| Formula | Symmetry | Method | Estimated band gap [eV] |
|---|---|---|---|
| C₇CuPtY | P4/mmm | ML-r2SCAN+rVV10 | 0.0 |
| BrHfSe | P4₂/mmc | ML-DFT-r2SCAN | 0.0 |
| AsCd₄LiP₂ | R3̄m | ML-r2SCAN+rVV10 | 0.2 |
| Ca₂K₈O₉ | Pnma | ML-DFT-r2SCAN | 2.4 |